Estimated by a model fitted to DFT

ML-estimated HSE06 run on 4H-SiC, substitutional Ti on the Si sublattice next to interstitial C finished: binding energy at E_F = mid-gap = 1.17 eV
surrogate HSE06 run on cubic diamond (C), C monovacancy adjacent to Cr at a site normally held by C finished: binding energy (positive if they attract) (Cr_C(0) + v_C(-2) → Cr_C–v_C(-2)) = 9.55 eV
estimated HSE06 run on wurtzite GaN, In-on-Ga substitution adjacent to the Hf-on-Ga substitution finished: binding energy (positive if they attract) (between neutral defects) = 0.02 eV
ML-HSE06 run on polar orthorhombic HfO2, nearest-neighbour pair of the As_Hf substitutional defect and the Se_O substitutional defect finished: fixed-charge binding energy for As_Hf(+1) + Se_O(+4) → As_Hf–Se_O(+5) = 0.66 eV
ML-estimated HSE06 run on α-Al2O3, Hf on Al's site next to P on O's site finished: energy gain upon Hf_Al(+1) + P_O(+3) → Hf_Al–P_O(+4) = -0.7 eV
estimated HSE06 run on BN [F-43m], Hf on B's site next to O on N's site finished: binding energy in the neutral charge state = 3.01 eV
ML-estimated HSE06 run on beta-Ga2O3, Mn on the Ga sublattice and substitutional Al on the Ga site on neighbouring sites finished: binding energy for Al_Ga(0) + Mn_Ga(+2) → Al_Ga–Mn_Ga(+2) = -0.02 eV
surrogate HSE06 run on bulk 2H-MoS2, complex of a Ti_Mo substitution and substitutional yttrium on the molybdenum sublattice finished: binding energy (positive if they attract) (Ti_Mo(-2) + Y_Mo(-1) → Ti_Mo–Y_Mo(-3)) = -0.64 eV
surrogate HSE06 run on α-BeO, complex of a Si_Be substitution and a F atom at an interstitial site finished: binding energy of the neutral pair = 5.09 eV
estimated HSE06 run on rutile SnO2 [P42/mnm], 1NN complex of Ca at a site normally held by Sn with In substituting for Sn finished: binding energy (positive if they attract) (Fermi level at the conduction band's bottom) = -0.85 eV
estimated HSE06 run on monoclinic ZrO2, first-neighbour pair formed by the O interstitial and substitutional F on the O site finished: binding energy for E_F pinned at the host's own trapped hole's level = -0.98 eV
ML-estimated HSE06 run on rhombohedral LaAlO3, Si on Al's site next to interstitial Li finished: binding energy in the neutral charge state = -0.02 eV